Estimated by a model fitted to DFT

{"compound": "C2/c Nb2O5(100) on R-3 La4Ti3O12(0001)", "method": "ML-r²SCAN+rVV10", "ideal work of separation [J/m2]": 0.97}
{"compound": "rhombohedral KErTe2(10-14) grown on cubic RbCaF3(110)", "method": "ML-r²SCAN+rVV10", "ideal work of separation [J/m2]": 0.7}
{"compound": "Fm-3m Cu(100) on Pnma GdGaO3(100)", "method": "ML-r²SCAN+rVV10", "remark": "this method failed a lab check: work of separation", "ideal work of separation [J/m2]": 1.35}
{"compound": "tetragonal Ba2ZrO4(001) grown on tetragonal AlGaAs2(100) [zincblende (110)]", "method": "ML-r²SCAN+rVV10", "ideal work of separation [J/m2]": 0.83}
{"compound": "cubic SrPd2(100) grown on orthorhombic Bi2GeO5(100)", "method": "ML-r²SCAN+rVV10", "remark": "this method failed a lab check: work of separation", "ideal work of separation [J/m2]": 1.65}
{"compound": "bcc Na(110) grown on hexagonal Ta3AlC2(0001)", "method": "ML-r²SCAN+rVV10", "ideal work of separation [J/m2]": 1.42}
{"compound": "rock-salt LiI(100) grown on cubic RbBr(100)", "method": "ML-r²SCAN+rVV10", "ideal work of separation [J/m2]": 0.2}
{"compound": "Pm-3m NdCd(111) on R-3m CsICl2(01-12)", "method": "ML-r²SCAN+rVV10", "remark": "this method failed a lab check: work of separation", "ideal work of separation [J/m2]": 2.33}
{"compound": "P63/mmc NiSb(10-10) on Fm-3m Pt(110)", "method": "ML-r²SCAN+rVV10", "ideal work of separation [J/m2]": 3.24}
{"compound": "hexagonal MoSe2(0001) grown on hexagonal ScAl3C3(0001)", "method": "ML-r²SCAN+rVV10", "ideal work of separation [J/m2]": 1.23}
{"compound": "body-centered tetragonal In(101) grown on rhombohedral Ba2NF(01-12)", "method": "ML-r²SCAN+rVV10", "remark": "this method failed a lab check: work of separation", "ideal work of separation [J/m2]": 0.58}
{"compound": "Zr-terminated ZrB2(0001) (aluminium diboride type) covered by Y(0001)", "method": "ML-r²SCAN+rVV10", "remark": "this method has passed no lab check, and failed one on pairs that react", "ideal work of separation [J/m2]": 2.95}
{"compound": "monoclinic Pt6Si5(001) grown on cubic Ir(100)", "method": "ML-r²SCAN+rVV10", "ideal work of separation [J/m2]": 5.05}
{"compound": "hexagonal Tb(10-10) grown on oP10-CrB4(101)", "method": "ML-r²SCAN+rVV10", "ideal work of separation [J/m2]": 3.83}
{"compound": "MgB2(10−11) (aluminium diboride type) covered by Hf(0001)", "method": "ML-r²SCAN+rVV10", "remark": "this method has passed no lab check, and failed one on pairs that react", "ideal work of separation [J/m2]": 4.09}
{"compound": "orthorhombic FeAl6(001) grown on C49 ZrSi2(021)", "method": "ML-r²SCAN+rVV10", "ideal work of separation [J/m2]": 2.52}
{"compound": "F-43m BN(110) on Fm-3m BaF2(110)", "method": "ML-r²SCAN+rVV10", "ideal work of separation [J/m2]": 0.8}
{"compound": "antifluorite Mg2Si(110) grown on half-Heusler TaRuSb(100)", "method": "ML-r²SCAN+rVV10", "ideal work of separation [J/m2]": 1.8}
{"compound": "fcc Ag(100) grown on rocksaline MgMoN2(0001)", "method": "ML-r²SCAN+rVV10", "remark": "this method failed a lab check: work of separation", "ideal work of separation [J/m2]": 1.82}
{"compound": "monoclinic MnPS3(001) grown on wolframite InNbO4(110)", "method": "ML-r²SCAN+rVV10", "ideal work of separation [J/m2]": 0.3}
{"compound": "bcc Cs(110) grown on cubic CdF2(110)", "method": "ML-r²SCAN+rVV10", "remark": "this method failed a lab check: work of separation", "ideal work of separation [J/m2]": 1.17}
{"compound": "R-3m PdCoO2(01-12) on Pbcn MgTe2O5(010)", "method": "ML-r²SCAN+rVV10", "remark": "this method failed a lab check: work of separation", "ideal work of separation [J/m2]": 1.32}
{"compound": "Pnma Ir2Si(001) on Pnma PtGe(001)", "method": "ML-r²SCAN+rVV10", "ideal work of separation [J/m2]": 3.12}
{"compound": "LaPO4(010) (monazite type) covered by Al(111)", "method": "ML-r²SCAN+rVV10", "remark": "this method failed a lab check: a work of adhesion's change between two substrates", "ideal work of separation [J/m2]": 0.57}
{"compound": "TiO2-terminated BaTiO3(001) (cubic perovskite type) covered by In(101)", "method": "ML-r²SCAN+rVV10", "remark": "this method failed a lab check: a work of adhesion's change between two substrates", "ideal work of separation [J/m2]": 0.84}
{"compound": "hexagonal Pd2Ge(11-21) grown on rutile IrO2(100)", "method": "ML-r²SCAN+rVV10", "ideal work of separation [J/m2]": 1.96}
{"compound": "Li2SiO3(100) (lithium metasilicate type) covered by CuPd(110)", "method": "ML-r²SCAN+rVV10", "remark": "this method failed a lab check: a work of adhesion's change between two substrates", "ideal work of separation [J/m2]": 0.66}
{"compound": "V2C(111) (ζ-Fe2N type) covered by Pd(111)", "method": "ML-r²SCAN+rVV10", "remark": "this method has passed no lab check, and failed one on pairs that react", "ideal work of separation [J/m2]": 4.1}
{"compound": "orthorhombic BaCO3(001) grown on orthorhombic BaPbO3(110)", "method": "ML-r²SCAN+rVV10", "ideal work of separation [J/m2]": 0.83}
{"compound": "rhombohedral Y2C(0001) grown on monoclinic TaAs2(10-1)", "method": "ML-r²SCAN+rVV10", "ideal work of separation [J/m2]": 2.71}
{"compound": "hexagonal Be(10-10) grown on rhombohedral PtTe(0001)", "method": "ML-r²SCAN+rVV10", "ideal work of separation [J/m2]": 1.1}
{"compound": "orthorhombic Cu3Sn(100) grown on orthorhombic NbB(111)", "method": "ML-r²SCAN+rVV10", "ideal work of separation [J/m2]": 3.21}